# Properties predicted by machine learning for real and hypothetical materials

- Sr4IrPtAg2 (P2/m): ML-r²SCAN interband part of Im ε(ω) at a photon energy of 1 eV 16.6